Estimates, from a fitted model

For each compound: ML-estimated band gap [eV]; ML-estimated Debye temperature θ_D [K]; ML-estimated heat of formation [eV/atom]; ML-estimated bulk modulus [GPa]
KLuSe2 (potassium lutetium selenide) | 3.28, 230, -1.94, 42.0
Li2ZrSO6 (R3, #146) | 5.50, 560, -2.55, 89
Zn4In6S13 | 2.88, 260, -0.79, 56
Sc2CoO4 (scandium cobalt oxide) | 3.37, 600, -3.17, 184
BaNa2Sn0.5Ge0.5S4 | 3.28, 250, -1.41, 31.7
Cd0.2Zn0.8PSe3 | 2.30, 190, -0.42, 33.8
CsLaSnS4 (cesium lanthanum tin sulfide) | 2.95, 180, -1.51, 22.0
MnGe2S4 | 1.85, 250, -0.61, 35.6